Learned estimates of DFT results for known or invented materials (not calculations):

La4Cu7Ge6Ru4 (P422) by ML-r²SCAN → mean interband ε2 from 800 to 2500 nm 33.3